Surrogate-model predictions for known or invented materials (not calculations)

Calculations on Mo$_{7}$Tm (I4/mmm) with ML-r2SCAN yield a density of 10 g/cm³.